Learned estimates of DFT results for possibly hypothetical materials (not simulated directly)

[ML-HSE06] Ag2LiSbSeO3 (space group Pmn2_1): predicted E_gap = 1.28 eV
[ML-HSE06] Ti2CrTe4 (space group C2/m): predicted E_gap = 0.00 eV
[ML-HSE06] Sb2O5 (space group Cmcm): predicted E_gap = 2.27 eV
[ML-HSE06] Ca3Na2Si3O10 (space group C2/c): predicted E_gap = 6.29 eV
[ML-HSE06] thiospinel Zr2CuS4: predicted E_gap = 0.00 eV
[ML-HSE06] Ta2Ni2Be15 (space group R-3m): predicted E_gap = 0.00 eV
[ML-HSE06] Rb2Cs4Br5F (space group C2/m): predicted E_gap = 5.50 eV
[ML-HSE06] Na8Al3Ga8Pt3 (space group I4/mmm): predicted E_gap = 0.00 eV
[ML-HSE06] ScTm3As4S9 (space group C2/m) (remark: 4f levels left out): predicted E_gap = 1.05 eV
[ML-HSE06] MgV4O4(CO4)4 (space group P-1): predicted E_gap = 2.65 eV
[ML-HSE06] VTi4Te8 (space group P2_1): predicted E_gap = 0.00 eV
[ML-DD-r²SCANH with spin-orbit coupling] TaAgRb2Te4 (space group C2): predicted E_gap = 2.13 eV
[ML-DD-r²SCANH] SmLu2TaPdO8 (space group P4/mmm) (remark: 4f levels left out): predicted E_gap = 2.83 eV
[ML-GW (G0W0@r²SCAN)] PaYTe4 (space group R-3m): predicted E_gap = 1.26 eV
[ML-HSE06] Tl2HfS5 (space group C2/c): predicted E_gap = 1.54 eV
[ML-HSEsol] PaRb2P4S9 (space group P-1): predicted E_gap = 2.46 eV
[ML-HSE06] RbPd2F6 (space group Fd-3m): predicted E_gap = 0.00 eV
[ML-DD-RSH-CAM with spin-orbit coupling] Rb2MgZn2Si2H10 (space group P-1): predicted E_gap = 4.55 eV
[ML-HSE06] Zr4AlGeW6 (space group R3): predicted E_gap = 0.00 eV
[ML-HSE06] SnPd2Ge2 (space group C2/m): predicted E_gap = 0.00 eV
[ML-HSE06] Rb2Sn2SbAs (space group P3m1): predicted E_gap = 0.57 eV
[ML-HSE06] Cd4PSe2I (space group Fddd): predicted E_gap = 1.68 eV
[ML-GW (G0W0@r²SCAN)] CsSrNbS4 (space group P-4n2): predicted E_gap = 3.86 eV
[ML-HSE06 with spin-orbit coupling] YCa9As4P3 (space group P4/mbm): predicted E_gap = 1.04 eV
[ML-HSE06] NbLaNaKO5 (space group P4/nmm): predicted E_gap = 4.91 eV
[ML-DD-RSH-CAM] RaNa6Pt3O10 (space group P63cm): predicted E_gap = 4.48 eV
[ML-HSE06] Be3MgBa2Cs3F15 (space group Pmm2): predicted E_gap = 9.08 eV
[ML-HSE06] SnTi3Zr2Ba6O18 (space group P-3m1): predicted E_gap = 4.19 eV
[ML-HSE06] BaNb2O11As2 (space group R-3m): predicted E_gap = 3.75 eV
[ML-HSE06+D3] ZnNi2Ag9Te3Se9 (space group P3m1): predicted E_gap = 0.00 eV
[ML-HSE06] Hg3SnSe2H6 (space group P-3m1): predicted E_gap = 1.79 eV
[ML-HSE06] Mg6LuKS8 (space group Fm-3m): predicted E_gap = 3.68 eV